{"compound": "Gd6 O1 Ta2", "space_group": "C2/m", "method": "ML-r2SCAN meta-GGA", "bulk modulus [GPa]": 61}
{"compound": "GdSi on 3C-SiC(110)", "method": "ML-r2SCAN with HSE06 band edges", "remark": "this method failed a lab check; 4f levels left out", "n-type barrier height [eV]": 0.6}
{"compound": "Co1 Hf5 Sb2", "space_group": "I4/mcm", "method": "ML-r2SCAN meta-GGA", "bulk modulus [GPa]": 125}
{"compound": "Ge1 Ir3", "space_group": "C2/m", "method": "ML-r2SCAN meta-GGA", "bulk resistivity at room temperature [μΩ cm]": 42}